## amorphous Ag₅₁P₁₁Te₃₈
ML-r2SCAN+rVV10 results
remark: a learned potential made the glass
density: 7.17 g/cc

## LaCu₂ deposited on AlGaAs₂(110)
ML-r2SCAN with HSE06 band edges results
remark: this method failed a lab check
Ec − EF at the interface: 0.78 eV

## S2O3F2 [P21]
ML-r2SCAN+D4 results
G-modulus: 5.5 GPa

## Cs₂KFeCl₆(100) surface [Fm3̄m]
ML-r2SCAN+U results
specific surface energy: 0.21 J/m2